| crystal | symmetry | case | method | remark | result |
|---|---|---|---|---|---|
| Rb₂Co(LiNO₃)₂·2H₂O | C2/m | - | ML-r2SCAN+U | without LO-TO splitting | top zone-centre optical mode 3558 1/cm |
| Al₀.₁₈₇₅Ga₀.₈₁₂₅As/AlAs₀.₇₅Sb₀.₂₅ heterojunction (substrate: InP(001)) | - | - | ML-HSE06+SOC | this method failed a lab check | Ec(AlAs₀.₇₅Sb₀.₂₅) - Ec(Al₀.₁₈₇₅Ga₀.₈₁₂₅As) 0.32 eV |
| TlLi₂VSe₄ | P-42m | - | ML-r2SCAN+rVV10 | - | valence-band hole effective mass 1.19 m_e |
| Na₂TlRhF₈ | Cmmm | - | ML-r2SCAN+U | - | conduction-band effective mass 1.54 m_e |
| Co₂Ir₃Br₂N₃₀F₃ | Cm | - | ML-r2SCAN+rVV10 | - | conduction-band effective mass 8.3 m_e |
| Cu₂MgZrS₄ | I-4 | - | ML-DFT-r2SCAN | - | bulk modulus B0 70 GPa |
| Ga₃PO₇ (11-20) [R3m] contacted by TiN (100) [Fm-3m] | - | - | ML-r2SCAN+rVV10 with HSE06 band edges | this method failed a lab check | n-type SBH 1.26 eV |
| Zr12TaNbIn6Bi4C12 | P4/nmm | - | ML-r2SCAN+rVV10 | - | bulk modulus B0 93 GPa |
| amorphous Si37Ni35Al28 oxynitride with 39% N | - | - | ML-r2SCAN+rVV10 | a learned potential made the glass | gravimetric density 3.54 g/cm3 |
| Y₃Al₅O₁₂ (100) [Ia-3d] contacted by Ti₃Al (10-10) [P6₃/mmc] | - | - | ML-r2SCAN+rVV10 with HSE06 band edges | this method failed a lab check | n-type SBH 1.32 eV |
| CuPd (110) on top of fluorite-type CaF₂ (110) | - | - | ML-r2SCAN+rVV10 with HSE06 band edges | - | n-type SBH 4.78 eV |
| AlZr2MoN5 | Pm | - | ML-DFT-r2SCAN | - | heat of formation -1.35 eV atom⁻¹ |
| LaCu3CoReHf2O12 | P-1 | - | ML-r2SCAN+U | - | rigidity modulus 74 GPa |
| amorphous SiSbTeS (atomic ratio Si:Sb:Te:S = 11:5:15:69) | - | - | ML-r2SCAN with HSE06's shift | a learned potential made the glass; this method failed a lab check | predicted Tauc bandgap Eg 1.34 eV |
| Ni₁₆Sn₁₅WO₄₈ | R3 | - | ML-r2SCAN+U | - | conduction-band effective mass 0.32 m_e |
| SrCrO4 | I41/a | Cr vacancy | ML-DFT-HSE06 | further charges may be stable | charge-state transition level (+1/0) referenced to the VBM 2.65 eV |